Estimates for ideal, clean interfaces

## Cs2PtCl6(110) (Fm-3m)/Y2Ti2O7(110) (Fd-3m) interface
ML-predicted r2SCAN+rVV10 results
work of separation per unit area: 0.32 J/m2